Formula  Space group  Functional  Average interband ε₂ between 800 and 2500 nm
CrIr3  Pm-3m  ML-DFT-r2SCAN  40.3
Zr3Pt2Au  Cmmm  ML-DFT-r2SCAN  34.7
MgScTaGePd  P6/mmm  ML-DFT-r2SCAN  27.0
TaZnW2  P4/mmm  ML-DFT-r2SCAN  34.1
La2Mg3Al15Zn5Ga  I-4m2  ML-DFT-r2SCAN  81.8
Ba2Mn6Ge3  P-62m  ML-DFT-r2SCAN  19.6
La18CrIn3Bi3P4  P-6m2  ML-DFT-r2SCAN  33.1
Ba3Zn2Ga3Pd3Pt3  C2/m  ML-DFT-r2SCAN  33.1
NbVNiC  P63mc  ML-DFT-r2SCAN  47.4
DyTh8Ni2S8  P4/nmm  ML-r2SCAN+rVV10  30.3
Be3ScFe12  P4/mmm  ML-DFT-r2SCAN  44.8
MgGa2CoNi6RhW2  P4/nmm  ML-DFT-r2SCAN  46.9